Neural-network predictions for known or invented materials:

ML-DFT-r2SCAN gives Hf₂CoP₂ (P6₃/mmc, No. 194) a ħω_p of 2.93 eV.

ML-DFT-r2SCAN predicts that Y₃Pd₇Au₂ (I4/mmm, No. 139) has a ħω_p of 3.88 eV.